Surrogate-model predictions

zinc-blende GaAs (F-43m), Ag at a site normally held by Ga directly beside a single K atom replacing Ga by estimated HSE06 (remark: shallow levels aren't counted) -> transition level below conduction band (+1/0) 1.34 eV
Al2O3 (C2/m), migration of interstitial nickel, θ-phase, charge +1 by ML-estimated r2SCAN -> migration barrier 0.18 eV